Crystal; Functional; Remark; Young's modulus [GPa]
SiBMgAlOxNy glass (Si:B:Mg:Al = 48:34:13:5, O:N = 44:56); ML-r2SCAN+rVV10; a learned potential made the glass; 136